Properties predicted by machine learning for materials that may not exist (not calculations):

With ML-r2SCAN+U, we obtain for TiMgO3 (Pnma, no. 62) a K0 of 202 GPa. Calculations on Ni8Zn15Sc4Zr3 (P-3m1, no. 164) with ML-DFT-r2SCAN yield a K0 of 122 GPa. Calculations on a single Ni ↔ Si site swap in BeNiSi (P4/nmm, no. 129) (charge: 0) with ML-DFT-r2SCAN yield a formation energy of a close antisite pair of 2.04 eV. With an ML model of a learned potential, we obtain for amorphous Si12Te24S64 a specific mass of 2.98 g/cc. With ML-r2SCAN+rVV10 with HSE06 band edges, we obtain for the Be(0001)/trigonal boria-structured B2O3(01−11) interface an electron Schottky barrier of 3.90 eV. Calculations on the InGaP2(001)–MgEr interface with ML-DFT-r2SCAN yield an interfacial energy per unit area (γ_int) of -2.05 J m⁻². Calculations on La0.5Bi0.5Al0.75Sc0.25O3/NaSbO3 on BiAlO3(001) with an ML model of a dielectric-dependent hybrid + spin-orbit coupling (remark: this method failed a lab check) yield a conduction-band offset (NaSbO3 minus La0.5Bi0.5Al0.75Sc0.25O3) of -1.56 eV. Calculations on a Mn2SiB2(010) slab (Cmmm, no. 65) with ML-DFT-r2SCAN yield a surface energy per unit area of 1.54 J m⁻². With ML-DFT-HSE06, we obtain for C11H9NbO2 (P-1, no. 2) an estimated Eg of 3.30 eV. With ML-r2SCAN with HSE06 band edges, we obtain for a Nb dopant on a Zn site (NbZn) in BaZn2Ta2O8 (P2_1/c, no. 14) (growth conditions most conducive to defect formation) (remark: further charges may be stable) a formation energy (EF = Eg/2) of 0.09 eV. With ML-DFT-r2SCAN, we obtain for a Cd3Pd4Sc(103) slab (I4/mmm, no. 139) an energy of hydrogen adsorption with the regularized-restored SCAN (r²SCAN) functional of -0.42 eV. Calculations on a neutral missing S atom (VS) in ScSb3S6 (P2_1/m, no. 11) (in the sulfur-rich limit) with ML-r2SCAN+rVV10 yield a formation energy E_f of 1.35 eV.